Task: estimate the ML-r2SCAN and r2SCAN+rVV10 result for rhombohedral RbScO2 (No. 166).
Answer: electronic part of the relative permittivity (εel) 3.76